Predictions of a model fitted to DFT (not simulated directly).

ML-r2SCAN+rVV10 run on AlS3 (001) surface [P-42_1m], from the bulk band edges finished: E_vac − E_CBM = 3.98 eV
ML-HSE06 run on Cs2ReI6 [Fm-3m], (331) surface, from the bulk band edges finished: E_vac − E_CBM = 4.27 eV
ML-HSE06 run on AgMg2AlS4 (101) surface [I-42m], from the bulk band edges finished: E_vac − E_CBM = 3.05 eV
ML-HSE06 run on CdNiTi2O7 (100) surface [Cmcm], from the bulk band edges finished: E_vac − E_CBM = 5.77 eV
ML-r2SCAN run on Li6MgTe4 [P63mc], (10-10) surface, from the bulk band edges finished: E_vac − E_CBM = 1.98 eV
ML-HSE06 run on CsLaTe2 (01-12) surface [R-3m], from the bulk band edges finished: E_vac − E_CBM = 2.61 eV
ML-HSE06 run on Cu2CdSiSeS3 (11-1) surface [Cm], from the bulk band edges finished: E_vac − E_CBM = 3.79 eV
ML-HSE06 run on Ba3CdPtO5 (111) surface [Cmce], from the bulk band edges finished: E_vac − E_CBM = 0.63 eV